# Output of a DFT surrogate for known or invented materials (not simulated directly)

Na6Gd2In12Te3S30 (space group P2) | ML-r2SCAN | static permittivity 17.4
Sr3Se5 (space group P63/mcm) | ML-r2SCAN+rVV10 | energy of formation -1.69 eV/atom
Ti17Hg4Se3S21 (space group Pmn21) | ML-HSE06 | estimated band gap 0.00 eV
ZrCo contact to SiGe(110) | ML-r2SCAN with HSE06 band edges (remark: this method failed a lab check) | electron barrier 0.54 eV
amorphous Mg–C–H (36 at.% Mg, 29 at.% C and 35 at.% H, ρ = 2.052 g/cm³) | ML-r2SCAN+rVV10 (remark: a learned potential made the glass) | formation energy -0.09 eV/atom
orthorhombic Cu3Sn(100) on top of rhombohedral InBO3(10-11) | ML-r2SCAN+rVV10 with HSE06 band edges (remark: this method failed a lab check) | electron barrier 1.43 eV
BAsO4 (space group I-4), (100) surface | ML-r2SCAN+rVV10 | surface energy 0.86 J/m2
amorphous Mo–Al–Y–Ta (50 at.% Mo, 31 at.% Al, 15 at.% Y and 4 at.% Ta) | ML-r2SCAN (remark: a learned potential made the glass) | formation energy 0.05 eV/atom
junction between Ga0.5Al0.5Sb and InSb0.125As0.875 (substrate: Al0.125Ga0.875Sb(110)) | ML-HSE06 with spin–orbit coupling (remark: this method failed a lab check) | electron barrier from the first layer into the second -1.28 eV
ThNbC2 (space group R-3m), (01-12) facet | ML-r2SCAN+rVV10 | work function 2.70 eV
MgTiZn2 (space group Fm-3m) | ML-r2SCAN | estimated band gap 0.00 eV
YAs contact to GaN(10-10) | ML-r2SCAN with HSE06 band edges (remark: this method failed a lab check) | electron barrier 1.06 eV
Ni2FeSb (space group Fm-3m), (331) surface | ML-r2SCAN+rVV10 | work function 4.61 eV
junction between LaScO3 and PbTiO3 (substrate: KNbO3(001)) | an ML model of a dielectric-dependent hybrid with spin–orbit coupling (remark: this method failed a lab check) | hole barrier from the first layer into the second -1.10 eV
LiSrN (space group Pa-3) | ML-r2SCAN (remark: without LO-TO splitting) | top optical phonon 534 cm-1
a-SiO2/(Ce,V)O_x/a-HfO2 (interlayer with Ce:V = 50:50 and 3.6×10¹⁴ cations cm⁻²) | ML-r2SCAN (remark: a learned potential made the glass; this method failed a lab check; the HfO2 is largely crystalline) | threshold shift -0.439 V
rhombohedral RbSmSe2(11-20) covered by tetragonal CrO2(100) | ML-r2SCAN+rVV10 (remark: this method failed a lab check) | work of separation 1.01 J/m²
La2MgPd4Ga3 (space group P-4m2) | ML-r2SCAN, quasi-harmonic to first order | mean linear thermal expansion at 300 K by r2SCAN 13.5 10⁻⁶/K
Pd3Au5 (space group R-3m) | ML-r2SCAN | shear modulus 35.5 GPa
Li3Cd2SiAsP (space group Cmmm) | ML-r2SCANh | electronic permittivity 9.6
Ir with Ni in solid solution (550 K) | ML-r2SCAN | free energy of segregation to grain boundaries -0.22 eV
Mo2Se3O (space group P3m1), O-on-Mo antisite (OMo) | ML-r2SCAN+rVV10 with HSE06 band edges (remark: further charges may be stable) | transition level above valence band (0/-1) 0.78 eV
La2MgO4 (space group P42/ncm) | ML-r2SCAN | estimated band gap 3.49 eV
double-layer Ta2AgF12 | ML-r2SCAN+rVV10 (remark: this method failed a lab check) | work of separation 0.259 J/m²